Sr2IrBN (P4/mmm) by ML-DFT (r2SCAN) => light transmittance τ$_{v}$ of a 10 nm layer 50.9 %
Ba$_{3}$Mg$_{3}$Bi$_{8}$ (Immm) by ML-DFT (r2SCAN) => light transmittance τ$_{v}$ of a 10 nm layer 26.1 %